Machine-learning estimates for materials that may not exist

compound	functional	remark	unrelaxed work of separation [J/m²]
Zr3Y on top of a-Al2O3	ML-DFT (r2SCAN)	a learned potential made the glass	3.6
Be3Ta on top of a-Al2O3	ML-DFT (r2SCAN)	a learned potential made the glass	2.8
Ru3Tc on top of a-ZrO2, with 7 interfacial O atoms per nm²	ML-DFT (r2SCAN)	a learned potential made the glass	2.2
Ta3W on top of a-Al2O3	ML-DFT (r2SCAN)	a learned potential made the glass	3.1
largely disordered Zn3Zr on amorphous HfSiO4 with 4.5 O/nm² between them	ML-DFT (r2SCAN)	a learned potential made the glass	2.5
crystalline Ti3WN4 on top of a-HfO2, with 2 interfacial O atoms per nm²	ML-DFT (r2SCAN)	a learned potential made the glass	3.5
crystalline Pb3Ta on top of a-ZrO2	ML-DFT (r2SCAN)	a learned potential made the glass	0.9
W3Ir on amorphous HfO2	ML-DFT (r2SCAN)	a learned potential made the glass	3.0
crystalline WAlN2 on amorphous HfSiO4	ML-DFT (r2SCAN)	a learned potential made the glass	1.9
PtRu on top of a-HfO2	ML-DFT (r2SCAN)	a learned potential made the glass	1.8
Tc3Y on top of a-Al2O3	ML-DFT (r2SCAN)	a learned potential made the glass	2.8
crystalline tungsten mononitride on top of a-HfO2	ML-DFT (r2SCAN)	a learned potential made the glass	2.6
largely disordered Cr3Ba on top of a-SiO2	ML-DFT (r2SCAN)	a learned potential made the glass	2.7
Al3Sr on amorphous SiO2	ML-DFT (r2SCAN)	a learned potential made the glass	1.6
largely disordered Zr3Pt on top of a-Al2O3, with 2 interfacial O atoms per nm²	ML-DFT (r2SCAN)	a learned potential made the glass	3.6
InPt on top of a-HfO2, with 2 interfacial O atoms per nm²	ML-DFT (r2SCAN)	a learned potential made the glass	2.1